The ML-estimated Debye temperature of Sr₂Ti₂B₂OF₂ is on the order of 449 K.
The ML-estimated Debye temperature of Pb₀.₈Sn₀.₁₃Se₀.₈₇Te₀.₂ is on the order of 146 K.
The ML-estimated Debye temperature of TiW₂S₈ is on the order of 179 K.
The ML-estimated Debye temperature of CdAgSb is on the order of 159 K.